According to ML-r2SCAN, a Pd3Ir/a-HfO2 gate stack (remark: a learned potential made the glass; this method failed a lab check) has a Φ_m,eff of 4.8 eV.
According to ML-r2SCAN+rVV10 with HSE06 band edges, cubic PbTe(110) covered by orthorhombic Ba2PdF6(100) has a valence band discontinuity ΔE_v (positive if higher in the film) of -3.1 eV.
According to ML-r2SCAN, amorphous N66Si24Ti10 oxide (remark: a learned potential made the glass) has an ε(0) of 7.1.
At the ML-HSE06 level, AlK2NaP2 in Ibam, no. 72 shows an estimated VBM–CBM gap of 2.5 eV.
At the ML-r2SCAN level, a (100) slab of Ag4InSc in F-43m, no. 216 shows an electron work function of 3.9 eV.
According to ML-r2SCAN+D4, AcS3Sb in P63cm, no. 185 has a κ_L (avg., isotopically pure, 300 K, r2SCAN-BTE) of 1.6 W m-1 K-1.
According to ML-r2SCAN, SiO2-doped ZnO glass (16 mol% SiO2) (remark: a learned potential made the glass) has an ε(0) of 11.
At the ML-r2SCAN level, cadmium in molybdenum at 600 K shows a GB segregation free energy of -1.0 eV.